1. triclinic Sr₃Gd₂CuP₆C₃O₂₈ [P-1]: ML-r²SCAN total (electronic + ionic) dielectric constant 8.0
2. LiPaO3 [R-3c]: ML-r2SCAN0 total (electronic + ionic) dielectric constant 21.3
3. orthorhombic Ca₂ZnP₂ [Cmc2₁]: ML-r2SCAN and r2SCAN+rVV10 total (electronic + ionic) dielectric constant 15.7
4. orthorhombic Ca₂ZnZrS₅ [Cmc2₁]: ML-PBEsol+U total (electronic + ionic) dielectric constant 28.9
5. tetragonal Rb₂TeF₆ [I4/m]: ML-r2SCAN and r2SCAN+rVV10 total (electronic + ionic) dielectric constant 7.9
6. orthorhombic BeGeP₂ [Pna2₁]: ML-HSEsol total (electronic + ionic) dielectric constant 10.3
7. orthorhombic InScS₃ [Cmc2₁]: ML-r2SCAN and r2SCAN+rVV10 total (electronic + ionic) dielectric constant 12.7
8. triclinic KON₃ [P1]: ML-HSE06 total (electronic + ionic) dielectric constant 4.64
9. triclinic CaBi₂Sc₂O₇ [P-1]: ML-r²SCAN total (electronic + ionic) dielectric constant 21.8
10. hexagonal Cs₂RbAu₃(CN)₆ [P6₃/mmc]: ML-r²SCAN total (electronic + ionic) dielectric constant 5.18
11. tetragonal Na₂AlO(BO₃) [I-42d]: ML-PBEsol+U total (electronic + ionic) dielectric constant 5.90
12. GaAsO4 [I-4]: ML-r²SCAN total (electronic + ionic) dielectric constant 4.93
13. MgSiP2 [I-42d]: ML-HSEsol total (electronic + ionic) dielectric constant 9.7
14. tetragonal ZnNi₂F₆ [P4₂/mnm]: ML-r2SCAN+U and HSE06 total (electronic + ionic) dielectric constant 5.61
15. triclinic Sr₂Ca₂Mg₂Sb₃As [P1]: ML-r2SCAN and r2SCAN+rVV10 total (electronic + ionic) dielectric constant 16.2
16. Ga2Mo3O12 [R-3c]: ML-r2SCAN+U, with HSE06's ε∞ total (electronic + ionic) dielectric constant 6.9
17. orthorhombic Sr₃SnOSe₄ [Pna2₁]: ML-r²SCAN total (electronic + ionic) dielectric constant 12.4
18. orthorhombic BaSrMg₄SbAs₇ [Cmc2₁]: ML-r2SCAN and r2SCAN+rVV10 total (electronic + ionic) dielectric constant 16.8
19. tetragonal GdAcV₂O₈ [I-4m2]: ML-r²SCAN total (electronic + ionic) dielectric constant 11.9
20. rhombohedral Sc₂InGaO₆ [R-3]: ML-HSE06 total (electronic + ionic) dielectric constant 17.0
21. orthorhombic Na₂CuN [Cmcm]: ML-r²SCAN total (electronic + ionic) dielectric constant 11.8
22. orthorhombic Bi₂MnO₄ [Imm2]: ML-r2SCAN+U and HSE06 total (electronic + ionic) dielectric constant 27.9
23. LaPrAlGaO6 [P-1]: ML-r2SCAN+U and HSE06 total (electronic + ionic) dielectric constant 22.5
24. triclinic Y₇AlNb₈O₃₂ [P1]: ML-r²SCAN total (electronic + ionic) dielectric constant 20.9
25. Ca2(CN2)Br2 [C2/m]: ML-r²SCAN total (electronic + ionic) dielectric constant 7.6
26. RbNaMo3O10 [Pnma]: ML-HSE06 total (electronic + ionic) dielectric constant 11.5
27. Ba2AuSb [Fm-3m]: ML-r2SCAN and r2SCAN+rVV10 total (electronic + ionic) dielectric constant 27.0
28. rhombohedral AgP₂Au₂I₄F [R-3m]: ML-HSEsol total (electronic + ionic) dielectric constant 9.3
29. tetragonal ordered InSb₀.₅P₀.₅ [P-4m2]: ML-r2SCAN and r2SCAN+rVV10 total (electronic + ionic) dielectric constant 15.6
30. SrBi2O6 [C2/m]: ML-r2SCAN+U and HSE06 total (electronic + ionic) dielectric constant 10.6
31. orthorhombic sodium zinc fluoride [Pnma]: ML-r²SCAN total (electronic + ionic) dielectric constant 8.5
32. triclinic LiLa₂US₆ [P1]: ML-HSEsol total (electronic + ionic) dielectric constant 19.4